# Values estimated by a neural network for real and hypothetical materials

K0.5Na0.5TaO3/YSc0.25In0.75O3 on BaSn0.25Ti0.75O3(001) by an ML model of a dielectric-dependent hybrid + SOC (remark: this method failed a lab check) => valence band step from the second layer to the first layer -0.05 eV
Y2SbS7 in C2, No. 5 by ML-r2SCAN+rVV10 => formation energy from the elements -1.25 eV/atom
Bi3O2S3 in I4/mmm, No. 139, Cl replacing O by ML-r2SCAN+rVV10 with HSE06 band edges (remark: further charges may be stable) => (0/+1) charge transition level above the VBM 0.83 eV
Ta2Ti3 in P42/nmc, (112) surface by ML-r2SCAN meta-GGA => vacuum work function 3.84 eV
ZrSiLaOxNy glass (Zr:Si:La = 55:37:8, O:N = 92:8) by ML-r2SCAN+rVV10 (remark: a learned potential made the glass) => gravimetric density 4.48 g/cc
Ni3CuO4 in P4_122, No. 91 by ML-r2SCAN+U+rVV10 => B0 205 GPa
amorphous Mg94Y6 oxynitride with 37% N by ML-HSE06 hybrid DFT (remark: a learned potential made the glass) => estimated Eg (with band tails) 2.77 eV
SrRe2O8 in C2/m, (001) surface, from the bulk band edges by ML-r2SCAN+U+rVV10 => ionization energy 8.84 eV